Estimated by a model fitted to DFT

| compound | space group | system | theory | remark | result |
|---|---|---|---|---|---|
| InP | - | pair made of nitrogen on the phosphorus site and gallium on the phosphorus site | ML-hybrid DFT (HSE06) | - | pair binding energy for EF at midgap (energy cost of separating the pair) 0.38 eV |
| Si | - | pair made of substitutional sodium and substitutional boron | surrogate hybrid DFT (HSE06) | - | pair binding energy for B_Si^-1 + Na_Si^-1 → (B_Si–Na_Si)^-2 (energy cost of separating the pair) 0.14 eV |
| 4H-CSi | No. 186 | pair made of interstitial vanadium and scandium on the silicon site | ML-predicted hybrid DFT (HSE06) | - | pair binding energy for EF at the CBM (energy cost of separating the pair) 0.64 eV |
| anatase TiO2 | I41/amd | C on O's site next to interstitial K | ML-estimated hybrid DFT (HSE06) | shallow levels aren't counted | charge-state transition level (+2/-1) referenced to the VBM 3.14 eV |
| bixbyite In2O3 | No. 206 | pair made of interstitial nickel and tantalum on the indium site | ML-estimated hybrid DFT (HSE06) | - | pair binding energy for Ta_In^+2 + Ni_i^0 → (Ta_In–Ni_i)^+2 (energy cost of separating the pair) 0.08 eV |
| cubic O3Y2 | - | pair made of silicon on the yttrium site and carbon on the yttrium site | ML-predicted hybrid DFT (HSE06) | shallow levels aren't counted | charge-state transition level (0/-2) referenced to the VBM 4.47 eV |
| antiferrodistortive O3SrTi | - | pair made of hafnium on the strontium site and arsenic on the oxygen site | surrogate hybrid DFT (HSE06) | shallow levels aren't counted | charge-state transition level (+7/+5) referenced to the VBM 1.35 eV |
| β-Si3N4 | P63/m | Ca on Si's site next to interstitial O | ML-estimated hybrid DFT (HSE06) | - | pair binding energy for Ca_Si^-2 + O_i^0 → (Ca_Si–O_i)^-2 (energy cost of separating the pair) 1.13 eV |
| AlLaO3 | No. 167 | palladium hopping between interstitial positions, rhombohedral, charge state +2 | ML-DFT (r2SCAN) | - | migration barrier 2.28 eV |
| ordered Hf0.5Zr0.5O2 | No. 7 | pair made of silicon on the zirconium site and lanthanum on the zirconium site, chemically ordered alloy | surrogate hybrid DFT (HSE06) | shallow levels aren't counted | acceptor ionization energy (0/-1) 1.1 eV |
| CoSi2 | No. 225 | vacancy-mediated ruthenium diffusion on the silicon sublattice, fluorite-type | surrogate DFT (r2SCAN) | - | migration barrier 2.02 eV |
| GaP | - | pair made of scandium on the gallium site and arsenic on the gallium site | ML-predicted hybrid DFT (HSE06) | - | pair binding energy for As_Ga^0 + Sc_Ga^0 → (As_Ga–Sc_Ga)^0 (energy cost of separating the pair) 0.18 eV |